Crystal & Symmetry & System & Method & Work function [eV] \\
\hline
NdNi₂Sb₂ & I4/mmm & (001)-oriented surface & ML-r2SCAN & 2.79 \\
MgNiIrSn & F-43m & (100) surface & ML-r2SCAN & 4.18 \\
orthorhombic ytterbium europium chloride Yb$_2$EuCl$_9$ & Fmm2, No. 42 & (010)-oriented surface & ML-r²SCAN+rVV10 & 7.00 \\
orthorhombic niobium osmium nitride Nb$_7$Os$_6$N$_3$ & Cmmm, No. 65 & (101)-oriented surface & ML-r2SCAN & 4.26 \\
tetragonal intermetallic SrTaPt$_2$Zn & I$\bar{4}$m2, No. 119 & (001)-oriented surface & ML-r2SCAN & 2.50 \\
tetragonal intermetallic Ti$_2$MnCu$_2$Cd$_2$ & I4/mmm, No. 139 & (001)-oriented surface & ML-r2SCAN & 3.88 \\
tetragonal strontium tin phosphide SrSnP & P4/nmm, No. 129 & (110)-oriented surface & ML-r²SCAN+rVV10 & 3.53 \\
hexagonal Sr$_3$Hf$_3$Ta$_6$V$_2$Ni$_3$ & P6$_3$/mmc, No. 194 & (10$\bar{1}$2)-oriented surface & ML-r2SCAN & 3.10 \\
monoclinic manganese tungsten boride Mn$_5$W$_2$B$_{12}$ & C2/m, No. 12 & (001)-oriented surface & ML-r2SCAN & 4.47 \\
cubic intermetallic Sr$_8$Ir$_7$ & P2$_1$3, No. 198 & (201)-oriented surface & ML-r2SCAN & 2.57 \\
orthorhombic potassium palladium phosphide K$_2$Pd$_3$P$_2$ & Cmcm, No. 63 & (010)-oriented surface & ML-r2SCAN & 2.19 \\
C15 ScCo$_2$ & - & (110)-oriented surface & ML-r2SCAN & 3.92 \\